rock-salt LiF(100) with a CsCl-type NdZn(100) overlayer, fit 2 by ML-r2SCAN+rVV10 (remark: this method failed a lab check) => work of separation 0.34 J/m²
1L-Sb2Te3/As(01-12) by ML-r2SCAN+rVV10 with HSE06 band edges (remark: this method failed a lab check) => Schottky barrier height for electrons -0.04 eV